Estimated by a model fitted to DFT

Task: estimate the estimated r2SCAN+rVV10 result for the Pmn2_1 WTe2 (001)/F-43m GaN (110) interface (remark: this method failed a lab check: work of separation).
Answer: work of separation W_sep 0.4 J/m^2

Task: estimate the estimated r2SCAN+rVV10 result for the P6_3/mmc Ti2GaC (0001)/P-1 Nb2Se9 (010) interface (remark: this method failed a lab check: work of separation).
Answer: work of separation W_sep 3.8 J/m^2

Q: What does estimated r2SCAN+rVV10 give for the Im-3m Cr (110)/I4/mmm TiGa3 (112) interface?
A: The work of separation W_sep is 3.4 J/m^2.

Task: estimate the estimated r2SCAN+rVV10 result for the Fm-3m NaCl (110)/C2/m Y2Si2O7 (110) interface.
Answer: work of separation W_sep 0.6 J/m^2

Q: What does estimated r2SCAN+rVV10 give for the Fm-3m GdSb (100)/Pm-3n V3Ge (100) interface?
A: The work of separation W_sep is 2.4 J/m^2.

Q: What does estimated r2SCAN+rVV10 give for the P6_3/mmc Pt2Si3 (0001)/F-43m GaAs (110) interface (remark: this method failed a lab check: work of separation)?
A: The work of separation W_sep is 1.2 J/m^2.

Q: What does estimated r2SCAN+rVV10 give for the P6/mmm LaGa2 (0001)/P6_3/mmc Zr (0001) interface?
A: The work of separation W_sep is 3.3 J/m^2.

Task: estimate the estimated r2SCAN+rVV10 result for the P6/mmm YSi2 (10-11)/Cmcm CrB (010) interface.
Answer: work of separation W_sep 3.6 J/m^2